Approximate values from a learned model for known or invented materials.

[ML-r2SCAN meta-GGA] MnS₆Ti₅ (R3, No. 146): ρ(300 K) = 127 uOhm cm
[ML-r2SCAN meta-GGA] amorphous Si72Zr28 oxide (remark: a learned potential made the glass): low-frequency dielectric constant = 6.49
[ML-HSE06 on a learned potential's paths] GaPSZn (Pmm2, No. 25), Znᵢ diffusion, ion charge: 1, path: the easiest: diffusion energy barrier = 0.42 eV
[ML-r²SCAN+rVV10] Sb(0001) on MgGa₂O₄(001) (remark: this method failed a lab check): separation work = 0.36 J m⁻²
[ML-HSE06+SOC] interface of Hg₀.₄₃₇₅Cd₀.₅₆₂₅Se₀.₈₁₂₅Te₀.₁₈₇₅ with InGaAs (50% In) on GaSb(001) (remark: this method failed a lab check): ΔE_c (second layer relative to the first layer) = 0.16 eV
[ML-r²SCAN+rVV10] rhombohedral RbHoO₂(101̄1)/trigonal Ag₂F(011̄1) interface (remark: this method failed a lab check): ideal work of separation (W_sep) = 0.88 J m⁻²
[ML-r2SCAN meta-GGA] Ir₃Nb₂Ru (Immm, No. 71): enthalpy of formation = -0.51 eV/atom
[ML-HSE06+SOC] Zn0.1875Cd0.8125Te/Zn0.4375Mg0.5625Te on CdTe(001) (remark: this method failed a lab check): ΔE_c (second layer relative to the first layer) = 0.64 eV
[ML-r2SCAN meta-GGA] B₂Cu₂Pd₅Rh₁₂ (R3̄, No. 148): bulk elastic modulus = 226 GPa
[ML-HSE06 hybrid DFT] amorphous silicon lanthanum strontium oxynitride (La/(Si+La+Sr) = 0.24, Sr/(Si+La+Sr) = 0.04, N/(N+O) = 0.26) (remark: a learned potential made the glass): estimated energy gap including band tails = 4.53 eV
[ML-r²SCAN and HSE06] double perovskite GdO₆SbSr₂: ε(0) = 17.4
[ML-r²SCAN+rVV10 with HSE06 band edges] S₂W (P6₃/mmc, No. 194), W vacancy (V_W) (remark: further charges may be stable): (0/1−) defect level above the top of the valence band = 0.39 eV